These calculated values have been blurred a little, so none is exact

| Crystal | Symmetry | Case | Method | Remark | Result |
|---|---|---|---|---|---|
| hafnon, HfSiO4 | - | lanthanum replacing a hafnium atom paired with a silicon atom occupying a hafnium site | approximate HSE06 | the host may rearrange around La_Hf–Si_Hf(+1) | stabilization energy of the pair in La_Hf(0) + Si_Hf(+1) → La_Hf–Si_Hf(+1) 1.26 eV |
| C | Fd-3m | migration of interstitial argon, diamond-cubic, charge 0 | approximate HSE06 | At the highest saddle the closed shell isn't the lowest electronic state | kinetic barrier to long-range diffusion (in all three dimensions) 3.45 eV |